Machine-learning estimates for materials that may not exist (not simulated directly):

Calculations on amorphous Ti57Si36Ge7 oxynitride with 27% N with ML-r²SCAN+rVV10 (remark: a learned potential made the glass) yield a Young's modulus of 123 GPa.

Calculations on glassy Zr17Sb27Se56 with ML-r²SCAN+rVV10 (remark: a learned potential made the glass) yield a Young's modulus of 28.5 GPa.